Machine-learning estimates, not calculations

With ML-r²SCAN+rVV10, we obtain for a diniobium carbide (100) [Pnma]/cobalt(0001) [P63/mmc] junction a work of separation (WoS) of 3.27 J m-2. Calculations on a FeAl3Si2(001) [Pbcn]/AuSn(10-10) [P63/mmc] junction with ML-r²SCAN+rVV10 yield a work of separation (WoS) of 2.19 J m-2. Calculations on F-43m GaAs(110) on Pbca PdSe2(001) with ML-r²SCAN+rVV10 yield a work of separation (WoS) of 0.38 J m-2. With ML-r²SCAN+rVV10, we obtain for a strontium(10-11) [P63/mmc]/ruthenium(10-11) [P63/mmc] junction a work of separation (WoS) of 2.37 J m-2. Calculations on a dysprosium dihydride (110) [Fm-3m]/indium arsenide (110) [F-43m] junction with ML-r²SCAN+rVV10 (remark: this method failed a lab check: work of separation) yield a work of separation (WoS) of 1.15 J m-2. Calculations on P4/mbm Nb3Si2(110) on Pm-3m FeCo(110) with ML-r²SCAN+rVV10 yield a work of separation (WoS) of 4.43 J m-2. Calculations on a Ta2GaC(0001) [P63/mmc]/ZrMo2(110) [Fd-3m] junction with ML-r²SCAN+rVV10 yield a work of separation (WoS) of 4.65 J m-2. With ML-r²SCAN+rVV10, we obtain for a Pt5Se4(001) [P21/c]/TiTc(100) [Pm-3m] junction a work of separation (WoS) of 2.88 J m-2. Calculations on a Cr5B3(112) [I4/mcm]/titanium disulfide (0001) [P-3m1] junction with ML-r²SCAN+rVV10 (remark: this method failed a lab check: work of separation) yield a work of separation (WoS) of 2.21 J m-2. Calculations on a tungsten(110) [Im-3m]/magnesium silicon nitride (010) [Pna21] junction with ML-r²SCAN+rVV10 (remark: this method failed a lab check: work of separation) yield a work of separation (WoS) of 2.56 J m-2. With ML-r²SCAN+rVV10, we obtain for a zirconium silicon selenide (001) [P4/nmm]/Nb4AlC3(0001) [P63/mmc] junction a work of separation (WoS) of 2.11 J m-2. With ML-r²SCAN+rVV10, we obtain for a gold(111) [Fm-3m]/iron(II,III) oxide (111) [Fd-3m] junction a work of separation (WoS) of 2.4 J m-2. With ML-r²SCAN+rVV10, we obtain for a Nb4O5(100) [P42/nmc]/silver copper sulfide (110) [Cmcm] junction (remark: this method failed a lab check: work of separation) a work of separation (WoS) of 1.98 J m-2. Calculations on the interface between lead(001) and B-ended zirconium diboride (0001) with ML-r²SCAN+rVV10 (remark: this method has passed no lab check, and failed one on pairs that react) yield an interfacial cleavage energy of 2.14 J m-2. With ML-r²SCAN+rVV10, we obtain for I41md NbP(103) on I41md NbAs(101) a work of separation (WoS) of 2.37 J m-2. Calculations on Fm-3m Cu(100) on Fd-3m LuRh2(111) with ML-r²SCAN+rVV10 yield a work of separation (WoS) of 3.66 J m-2. With ML-r²SCAN+rVV10, we obtain for the interface between strontium(111) and TaN-ended ditantalum nitride (11−21) (remark: this method has passed no lab check, and failed one on pairs that react) an interfacial cleavage energy of 1.75 J m-2. Calculations on a platinum manganese (001) [P4/mmm]/tungsten disulfide (0001) [P63/mmc] junction with ML-r²SCAN+rVV10 (remark: this method failed a lab check: work of separation) yield a work of separation (WoS) of 1.12 J m-2. Calculations on a silver subfluoride (01-11) [P-3m1]/Ti2InN(0001) [P63/mmc] junction with ML-r²SCAN+rVV10 yield a work of separation (WoS) of 4.02 J m-2. Calculations on a silica(001) [P41212]/manganese(II) fluoride (100) [P42/mnm] junction with ML-r²SCAN+rVV10 yield a work of separation (WoS) of 1.61 J m-2. With ML-r²SCAN+rVV10, we obtain for a tantalum arsenide (103) [I41md]/chromium nitride (100) [Fm-3m] junction (remark: this method failed a lab check: work of separation) a work of separation (WoS) of 1.22 J m-2. Calculations on Fm-3m Cu(100) on I41/amd HfSiO4(101) with ML-r²SCAN+rVV10 (remark: this method failed a lab check: work of separation) yield a work of separation (WoS) of 1.16 J m-2. Calculations on P63/mcm Ti5Si3(10-11) on P-62m CaAgAs(10-10) with ML-r²SCAN+rVV10 (remark: this method failed a lab check: work of separation) yield a work of separation (WoS) of 2.57 J m-2. With ML-r²SCAN+rVV10, we obtain for Pm-3n W(110) on R-3c AlF3(11-20) (remark: this method failed a lab check: work of separation) a work of separation (WoS) of 1.08 J m-2.